These calculated values have been blurred a little, so none is exact

monoclinic HfO2 [P21/c], Y on Hf's site next to interstitial F
functional: approximate HSE
remark: Y_Hf–F_i(+1) can rearrange into a lower defect; Y_Hf–F_i(+1) is lower with its parts further apart; the host may rearrange around Y_Hf–F_i(+1); a lower state of Y_Hf–F_i(+1) may be missing; Y_Hf–F_i can rearrange into a lower defect; the host may rearrange around Y_Hf(+1); F_i(+1) can rearrange into a lower defect; F_i can rearrange into a lower defect
complex binding energy (Fermi level at the host's own trapped hole's level, isolated defects minus complex): 0.8 eV

α-Al2O3 [R-3c], Ge on Al's site next to Si on Al's site
functional: approximate HSE
(0/2-) charge transition level above the VBM: 6.66 eV